ML-r2SCAN with HSE06 band edges predicts that the O self-interstitial (O_i) in orthorhombic barium metastannate (BaSnO3) (Pnma, no. 62) (under the most favorable growth conditions for the defect) (remark: further charges may be stable) has a defect formation energy at mid-gap of 2.90 eV.
ML-RPBE gives the (100) surface of Sr8PtBi5 (I-4) a H adsorption energy (RPBE) of -0.13 eV.
ML-DFT (r2SCAN) predicts that the orthorhombic CrNi2Pd6 (110) surface (Fmmm, no. 69) has a work function of 4.76 eV.
ML-DFT-PBEsol predicts that Nb2FePb (I-4m2) has an enthalpy of formation of 0.09 eV per atom.
ML-HSE06 with spin–orbit coupling predicts that the interface of InAlP (62.5% In) with AlAs (substrate: GaAs0.8125Sb0.1875(001)) (remark: this method failed a lab check) has a conduction band offset (second layer relative to the first layer) of -0.18 eV.
ML-DFT (r2SCAN) predicts that cubic Ba5Ta4S15 (Fd-3m, no. 227) has an average linear thermal expansion coefficient at 300 K of 15.0 ppm/K.
ML-DFT (r2SCAN) predicts that orthorhombic BaSr3Nb4O10 (Cmcm, no. 63) has a shear modulus G of 90 GPa.
ML-r2SCAN+rVV10 with HSE06 band edges gives Li incorporated on the Mg sublattice (Li_Mg) in tetragonal Mg2MnTe3 (I4/mmm, no. 139) (under the most favorable growth conditions for the defect) (remark: further charges may be stable) a defect formation energy at mid-gap of -0.37 eV.
ML-DFT (r2SCAN) gives a NbIr contact on GaSb(100) a γ_int of 0.92 J/m2.
ML-DFT (r2SCAN) predicts that monoclinic Mg3Al22Tl2GeO39 (Cm, no. 8) has an optical dielectric constant of 3.07.
ML-DFT (r2SCAN) gives a-SrPSiKOx (Sr:P:Si:K = 58:20:14:8) (remark: a learned potential made the glass) an ε(0) of 10.2.
ML-HSE06 with spin–orbit coupling gives Si0.75Ge0.15625Sn0.09375/Sn on Si0.75Ge0.25(001) (remark: this method failed a lab check) a conduction band offset (second layer relative to the first layer) of 0.16 eV.
ML-r2SCAN+U gives tetragonal La4Co3CrO12 (I4/mmm, no. 139) a bulk modulus B of 185 GPa.
ML-DFT-PBEsol gives Sr5O4 (C2/m) a resistivity ρ at 300 K of 35.4 uOhm cm.
ML-r2SCAN+U predicts that a neutral vacancy on the Sr sublattice (V_Sr) in orthorhombic NaSr(HPO3)2 (Cmc21, no. 36) (Sr-rich limit) has a defect formation energy of 11.02 eV.
ML-DFT (r2SCAN) gives triclinic Ba3ZrTi2O9 (P1, no. 1) a static dielectric constant ε0 of 61.9.
an ML model of a dielectric-dependent hybrid with spin–orbit coupling predicts that the interface of PbTi0.25Ge0.75O3 with AgTaO3 (substrate: SrTiO3(001)) (remark: this method failed a lab check) has a valence band offset (first layer relative to the second layer) of 0.29 eV.
ML-DFT (r2SCAN) gives paired W-on-Ru and Ru-on-W antisites in orthorhombic YW15Ru48 (Fmm2, no. 42) (charge: 0) a swap energy ΔE_swap for two nearby atoms of -0.28 eV.
ML-DFT (r2SCAN) predicts that Ca2ScUS6 (P21/c) has a static dielectric constant ε0 of 20.0.
ML-hybrid DFT (HSE06) predicts that W on the F site (W_F) in monoclinic LaWO4F (C2/m, no. 12) (remark: further charges may be stable) has a (+/0) donor level above the valence band of 4.28 eV.
ML-r2SCAN+rVV10 predicts that W(110) on ZrO2(210) (polar orthorhombic hafnia structure) (remark: this method failed a lab check) has an ideal work of separation of 1.71 J/m2.
ML-DFT (r2SCAN) predicts that rhombohedral oxygen (O) (R-3, no. 148) has a high-frequency dielectric constant ε∞ (r2SCAN) of 2.85.
ML-r2SCAN and r2SCAN+rVV10 gives trigonal Cd5OSe4 (P3m1, no. 156) a static dielectric constant ε0 of 10.8.
ML-DFT (r2SCAN) predicts that hexagonal Ti7VSe8 (P-6m2, no. 187) has a shear modulus G of 75 GPa.